Parameter used for Li3UIn — ML-estimated formation enthalpy: -0.15 eV/atom